AgCoB in Fddd / ML-r²SCAN / transverse wave speed cT 2.95 km/s
Cd2SnSiN4 in Pmn21 / ML-r²SCAN / atomic volume 13.5 Å³ per atom
OsRuB in Pmmm / ML-r²SCAN / modulus of elasticity in tension 472 GPa
K2GeI2Cl2 in I4/mmm / ML-r2SCAN+rVV10 / effective hole mass parallel to the ab plane 0.163 m₀
Ga2GeSe in I-42d, (110) surface, from the bulk band edges / ML-r2SCAN+rVV10 / electron affinity χ 4.19 eV
WS2 (tungsten disulfide) in P63/mmc, substitutional niobium impurity at the tungsten site / ML-r2SCAN+rVV10 with HSE06 band edges (remark: further charges may be stable) / transition level ε(-1/0) measured down from the CBM 1.52 eV
Na2LiNpS4 in P2/m / ML-r2SCAN shifted to the HSE06 gap / index of refraction at 589 nm 2.77
W4VCo in C2/m / ML-r²SCAN / cohesive energy Ec 6.86 eV atom⁻¹
Co2GaIn3S8 in R-3m / ML-r2SCAN+rVV10 / spontaneous magnetization 0.000 T
LiC3O3P3H3Cl in R3m / ML-r2SCAN+rVV10 / in-plane (ab) electron effective mass 1.46 m₀
Ni2GaC in P63/mmc / ML-r²SCAN / smallest principal Drude plasma energy ħω_p 3.41 eV
orthorhombic Cu2SnTe3(101) with a cubic LaTe(100) overlayer / ML-r2SCAN+rVV10 / contact potential difference Φ(film) − Φ(substrate) -1.77 eV
KICl in I4/mmm / ML-r2SCAN+rVV10 / cohesive energy per atom with spin-orbit coupling (SOC) 2.63 eV atom⁻¹
CaPtGeSi in Cmcm / ML-r²SCAN / reflectance at the dip minimum 37.0 %
GePTe3 in P21/m / ML-r2SCAN+rVV10 / second-order elastic constant C66 20.2 GPa
Mg2GaO4 in C2/m / ML-r2SCAN+U / phonon contribution to the Helmholtz free energy (T = 1000 K) -176 meV atom⁻¹